| crystal | space group | system | method | formation energy E_f [eV] |
|---|---|---|---|---|
| Cu8Ru8O27 | P-4m2 | neutral oxygen-site vacancy, O-rich conditions | ML-r2SCAN | 1.47 |
| Lu2WO6 | C2/c | neutral W vacancy, W-rich | ML-r2SCAN | 14.22 |